Machine-learning estimates for possibly hypothetical materials (not simulated directly).

C$_{20}$H$_{16}$S$_{2}$ [No. 4] by ML-r2SCAN+rVV10 => hole mass 6.0 mₑ